# Learned estimates of DFT results for materials that may not exist

We ran ML-r2SCAN+rVV10 on non-crystalline Mo43Zr32C12H13 (ρ = 2.402 g/cm³) (remark: a learned potential made the glass) and found that its formation energy per atom is 0.05 eV per atom.
We ran ML-r2SCAN+rVV10 on amorphous C43Si28B22N7 at 2.850 g/cm³ (remark: a learned potential made the glass) and found that its formation energy per atom is 0.10 eV per atom.
We ran ML-r2SCAN+rVV10 on non-crystalline 31.5Al2O3–29.8Ta2O5–19.4WO3–19.4SiO2 (mol%) (remark: a learned potential made the glass) and found that its formation energy per atom is -2.93 eV per atom.
We ran ML-r2SCAN+rVV10 on amorphous Sb7P49Se44 (remark: a learned potential made the glass) and found that its formation energy per atom is 0.02 eV per atom.
We ran ML-r2SCAN+rVV10 on non-crystalline 52Al2O3–42.5HfO2–5.5B2O3 (mol%) (remark: a learned potential made the glass) and found that its formation energy per atom is -3.33 eV per atom.
We ran ML-DFT (r2SCAN) on amorphous Y61Zn39 (remark: a learned potential made the glass) and found that its formation energy per atom is -0.18 eV per atom.
When a-SiBZrOxNy (Si:B:Zr = 70:25:5, O:N = 62:38) is calculated with ML-r2SCAN+rVV10 (remark: a learned potential made the glass), the formation energy per atom is -2.11 eV per atom.
We ran ML-r2SCAN+rVV10 on non-crystalline Te6Si6S88 (remark: a learned potential made the glass) and found that its formation energy per atom is -0.04 eV per atom.
When non-crystalline 67.5ZnO–9.5Ga2O3–8.9In2O3–14.2SnO2 (mol%) is calculated with ML-r2SCAN+rVV10 (remark: a learned potential made the glass), the formation energy per atom is -1.70 eV per atom.
We ran ML-r2SCAN+rVV10 on amorphous Si44N25C19H12 at 2.764 g/cm³ (remark: a learned potential made the glass) and found that its formation energy per atom is -0.41 eV per atom.
We ran ML-DFT (r2SCAN) on a-W34Si24Al42 (remark: a learned potential made the glass) and found that its formation energy per atom is 0.04 eV per atom.
When non-crystalline 73TiO2–27GeO2 (mol%) is calculated with ML-r2SCAN+rVV10 (remark: a learned potential made the glass), the formation energy per atom is -2.86 eV per atom.